| compound | space group | case | theory | remark | result |
|---|---|---|---|---|---|
| PtZnP | P4/nmm, tetragonal | neutral P vacancy, P-rich conditions | ML-DFT (r2SCAN) | - | formation energy 0.9 eV |
| monolayer GeS on PdTe2 | - | - | ML-r2SCAN+rVV10 with HSE06 band edges | this method failed a lab check | electron barrier 1.4 eV |
| Rb2Be3Te4 | Cm, monoclinic | - | ML-r2SCAN+rVV10 | without LO-TO splitting | highest zone-center phonon frequency 564 cm-1 |
| InAs/In0.75Al0.25As0.75Sb0.25 (substrate: In0.5Al0.5As(001)) | - | - | ML-HSE06+SOC | this method failed a lab check | hole barrier from the first layer into the second -0.2 eV |